Surrogate-model predictions

Pm-3m CoGa (111)/Fd-3m LaNi2 (110) interface / estimated r²SCAN+rVV10 / work of separation: 3.77 J/m²
Pnnm RuAs2 (001)/R-3m SrCN2 (11-20) interface / estimated r²SCAN+rVV10 / work of separation: 0.95 J/m²
Cmcm ScGe2 (001)/P63/mmc Os (0001) interface / estimated r²SCAN+rVV10 / work of separation: 3.69 J/m²
Pm-3m SrHg(100) on Pmmn Cu3Al(100) / estimated r²SCAN+rVV10 / work of separation: 1.93 J/m²
Im-3m Nb(110) on P21/c SrNb2O6(101) / estimated r²SCAN+rVV10 (remark: this method failed a lab check: work of separation) / work of separation: 2.21 J/m²
Pnnm CrB4(001) on R-3m B13C2(0001) / estimated r²SCAN+rVV10 / work of separation: 4.27 J/m²
Pnma Ni2Ge (100)/F-43m ZnTe (110) interface / estimated r²SCAN+rVV10 (remark: this method failed a lab check: work of separation) / work of separation: 1 J/m²
F-43m GaSb(100) on Fm-3m LiBr(100) / estimated r²SCAN+rVV10 / work of separation: 0.22 J/m²
R-3m SrSn2As2 (0001)/Pnma GeSe (001) interface / estimated r²SCAN+rVV10 (remark: this method failed a lab check: work of separation) / work of separation: 0.38 J/m²
Pm-3n V3Si(100) on Cmce KO(010) / estimated r²SCAN+rVV10 (remark: this method failed a lab check: work of separation) / work of separation: 3.49 J/m²
film of CuAu (101) on Mo2N (101) / estimated r²SCAN+rVV10 (remark: this method has passed no lab check, and failed one on pairs that react) / work of separation: 2.68 J/m²
Pnma Sr2Ge(100) on I41/amd TaBO4(110) / estimated r²SCAN+rVV10 / work of separation: 0.96 J/m²